| Compound | Method | Remark | Static dielectric constant |
|---|---|---|---|
| amorphous Te59Al29Ti12 oxide | ML-DFT-r2SCAN | a learned potential made the glass | 15 |
| amorphous In0.73Ga0.22Zn0.05O1.48 | ML-DFT-r2SCAN | a learned potential made the glass | 15 |
| amorphous Al0.63Ba0.15In0.14La0.08O1.425 | ML-DFT-r2SCAN | a learned potential made the glass | 11 |
| amorphous Al0.82Hf0.09Nb0.09O1.635 | ML-DFT-r2SCAN | a learned potential made the glass | 11 |
| amorphous Sb34As34Ga32 | ML-DFT-r2SCAN | a learned potential made the glass | 24 |
| amorphous AlHfOxNy (Al:Hf = 64:36, O:N = 76:24) | ML-DFT-r2SCAN | a learned potential made the glass | 14 |
| amorphous Al0.62W0.32Si0.06O2.01 | ML-DFT-r2SCAN | a learned potential made the glass | 8 |
| amorphous Zr56Hf38Al6 oxynitride with 50% N | ML-DFT-r2SCAN | a learned potential made the glass | 27 |
| Mo0.94P0.06 glass (density 2.435 g/cm³) | ML-DFT-r2SCAN | a learned potential made the glass | 17 |
| amorphous Si0.45La0.33Al0.22O1.725 | ML-DFT-r2SCAN | a learned potential made the glass | 11 |
| amorphous C77La23 oxide | ML-DFT-r2SCAN | a learned potential made the glass | 9 |
| amorphous Ge0.3As0.48Se0.22 | ML-DFT-r2SCAN | a learned potential made the glass | 17 |
| amorphous Al0.62Zr0.32Hf0.06O1.69 | ML-DFT-r2SCAN | a learned potential made the glass | 14 |
| amorphous Ge0.37As0.26Sb0.37 | ML-DFT-r2SCAN | a learned potential made the glass | 30 |
| amorphous Zr0.54Al0.46O1.77 | ML-DFT-r2SCAN | a learned potential made the glass | 17 |
| amorphous SiNbOxNy (Si:Nb = 95:5, O:N = 45:55) | ML-DFT-r2SCAN | a learned potential made the glass | 7.1 |
| amorphous Al51Si43B6 oxide | ML-DFT-r2SCAN | a learned potential made the glass | 5.7 |
| amorphous In0.22As0.19Sb0.16Se0.43 | ML-DFT-r2SCAN | a learned potential made the glass | 24 |
| amorphous Si0.15Te0.82S0.03 | ML-DFT-r2SCAN | a learned potential made the glass | 23 |
| amorphous In95Ta5 oxide | ML-DFT-r2SCAN | a learned potential made the glass | 17 |
| amorphous Hf0.86Ba0.09Ta0.05O1.935 | ML-DFT-r2SCAN | a learned potential made the glass | 18 |
| amorphous Zn65Sn21Fe14 oxide | ML-DFT-r2SCAN | a learned potential made the glass | 14 |
| amorphous BYSiOxNy (B:Y:Si = 47:38:15, O:N = 82:18) | ML-DFT-r2SCAN | a learned potential made the glass | 10 |
| amorphous Ta0.41Ti0.38Pb0.21O1.995 | ML-DFT-r2SCAN | a learned potential made the glass | 24 |